Machine-learning estimates for real and hypothetical materials (not calculations):

[ML-r2SCAN+rVV10] C2H8Hg3NSb3Se8 (Aem2): formation energy = -0.25 eV/atom